Estimated by a model fitted to DFT

We ran ML-estimated HSE06 on a complex of substitutional Ga on the C sublattice and Pt in place of one Si atom in 4H-SiC (P63mc) and found that its binding energy (positive if they attract) (Ga_C(0) + Pt_Si(0) → Ga_C–Pt_Si(0)) is 1.48 eV.
We ran surrogate HSE06 on a single Cu interstitial immediately neighbouring an extra Cu atom between lattice sites in diamond cubic Si (Fd-3m) and found that its binding energy (positive if they attract) (Cu_i(0) + Cu_i(+1) → Cu_i–Cu_i(+1)) is 0.27 eV.
We ran estimated HSE06 on a nearest-neighbor pair of a Cl_i interstitial and substitutional Sb on the Al sublattice in α-Al2O3 and found that its energy gain upon Sb_Al(-2) + Cl_i(-1) → Sb_Al–Cl_i(-3) is 0.2 eV.